Values estimated by a neural network for known or invented materials:

compound, symmetry, case, functional, remark, formation energy in the 0 charge state with the Fermi level at the valence band maximum [eV]
SiS2, #14, "sulfur vacancy, Δμ at the growth limit of lowest defect ΔH_f", ML-r²SCAN+rVV10 with HSE06 band edges, further charges may be stable, 1.24
Ca3BN3, #123, "boron vacancy, Δμ at the growth limit of lowest defect ΔH_f", ML-r²SCAN with HSE06 band edges, further charges may be stable, 2.09
Cs2Te3, #36, "oxygen dopant on a tellurium site, Δμ at the growth limit of lowest defect ΔH_f", ML-r²SCAN+rVV10 with HSE06 band edges, further charges may be stable, 1.15
InSb2S4Cl, #12, "magnesium dopant on an indium site, Δμ at the growth limit of lowest defect ΔH_f", ML-r²SCAN+rVV10 with HSE06 band edges, further charges may be stable, 1.37
PoO2, Fm-3m, "Br on O's site, in the growth that favours it most", ML-r²SCAN with HSE06 band edges, further charges may be stable, 3.81
Sn4P6N12S, #217, "nitrogen-on-sulfur antisite defect, Δμ at the growth limit of lowest defect ΔH_f", ML-r²SCAN with HSE06 band edges, further charges may be stable, 2.41
SrY2Al2O7, #139, "nitrogen dopant on an oxygen site, Δμ at the growth limit of lowest defect ΔH_f", ML-r²SCAN with HSE06 band edges, further charges may be stable, 2.02
CaHfO3, #98, "interstitial hydrogen, Δμ at the growth limit of lowest defect ΔH_f", ML-r²SCAN with HSE06 band edges, further charges may be stable, 2.82
Ga2InBrTe4, I-4, "In on Ga's site, in the growth that favours it most", ML-r²SCAN+rVV10 with HSE06 band edges, further charges may be stable, 0.08
KS2O3, #9, "interstitial hydrogen, Δμ at the growth limit of lowest defect ΔH_f", ML-r²SCAN with HSE06 band edges, further charges may be stable, 1.64
WS2, #160, "vanadium dopant on a tungsten site, Δμ at the growth limit of lowest defect ΔH_f", ML-r²SCAN+rVV10 with HSE06 band edges, further charges may be stable, 0.21
Mg4Se3S, Pmn21, "N on Se's site, in the growth that favours it most", ML-r²SCAN+rVV10 with HSE06 band edges, further charges may be stable, 2.61